La4As3 (I-43d), (211) surface
functional: ML-DFT-r2SCAN
E_vac − EF: 2.71 eV

Cd2 Ga1 Mg1 P1 S3 (Pmn2_1)
functional: ML-r2SCAN and r2SCAN+rVV10
static dielectric constant: 8.7

Ga3 Ni4 Sc1 (R-3m)
functional: ML-DFT-r2SCAN
elastic shear modulus: 47.1 GPa

non-crystalline La0.79Ti0.21Ox
functional: ML-r2SCAN+rVV10
remark: a learned potential made the glass
formation energy relative to the pure elements: -3.67 eV atom⁻¹

Cr1 Zr3 (R-3c), (11-20) slab
functional: ML-RPBE
RPBE ΔE_ads(*H): -0.91 eV

C1 In1 N1 Y3 (P6_3mc), neutral vacancy on the nitrogen sublattice, under nitrogen-rich conditions
functional: ML-DFT-r2SCAN
formation energy: 4.31 eV

Ni1 Se4 Y2 (Cmc2_1), (1 1 0) slab, from the bulk band edges
functional: ML-DFT-HSE06
ionization energy: 5.89 eV

Bi7EuSi6O24 (R3)
functional: ML-DFT-HSE06
ΔEf: -2.13 eV atom⁻¹

amorphous BYO3 on Ge7Sn
functional: ML-r2SCAN with hybrid band edges
remark: a learned potential made the glass; this method failed a lab check
electron barrier height: 3.78 eV

La2O2Se (P63/mmc), O vacancy
functional: ML-DFT-HSE06
remark: further charges may be stable
charge-state transition level (1-/0) referenced to the VBM: 2.97 eV

La2Pd5Sn (I4mm)
functional: ML-DFT-r2SCAN
plasma frequency: 2.42 eV

BeCu deposited on SiGe(110)
functional: ML-r2SCAN with HSE06 band edges
remark: this method failed a lab check
n-SBH: 0.65 eV

Zr4Al6PdAu (P4/mmm)
functional: ML-DFT-r2SCAN
plasma frequency: 3.25 eV

amorphous Si20Sb13Te67
functional: ML-DFT-r2SCAN
remark: a learned potential made the glass
static relative permittivity: 18.1

C15 MgCu2(100)/tetragonal PbTiO3(100) interface
functional: ML-r2SCAN+rVV10 with HSE06 band edges
remark: this method failed a lab check
n-SBH: 0.21 eV

yttrium niobate (I4_1/a)
functional: ML-DFT-r2SCAN
direction-averaged phonon thermal conductivity of the isotopically pure crystal at 300 K from the Boltzmann transport equation with r2SCAN: 4.5 W/m·K

cubic KCl(100)/antiperovskite Na3OCl(110) interface
functional: ML-r2SCAN+rVV10 with HSE06 band edges
hole barrier from KCl into Na3OCl: -2.76 eV

dinitrogen monoxide (Fd-3m)
functional: ML-DFT-r2SCAN
effective mass of holes: 4.9 m0

Nb1 Rh1 Ta2 (Ama2)
functional: ML-DFT-r2SCAN
elastic shear modulus: 112 GPa

F7 Sr1 Ta1 (P2_1/m), tantalum-site tungsten
functional: ML-DFT-HSE06
remark: further charges may be stable
charge-state transition level (1-/0) referenced to the VBM: 6.10 eV

Cd2 Mg6 S7 Se1 (P3m1)
functional: an ML model of an optimally tuned hybrid with spin-orbit coupling
predicted energy gap: 3.50 eV

zinc-blende ZnTe(110) on a cubic AlP(110) substrate, coincidence cell 2
functional: ML-r2SCAN+rVV10
remark: this method failed a lab check
separation work: 0.64 J m⁻²

Mn2FeCuN (P4/mmm), neutral N vacancy, N-rich
functional: ML-DFT-r2SCAN
formation energy: 1.64 eV

Ba0.5Pb0.5Hf0.25Ti0.75O3/K0.5Na0.5NbO3 on La0.5Y0.5Al0.25Lu0.75O3(001)
functional: an ML model of a dielectric-dependent hybrid+SOC
remark: this method failed a lab check
electron barrier from Ba0.5Pb0.5Hf0.25Ti0.75O3 into K0.5Na0.5NbO3: -0.33 eV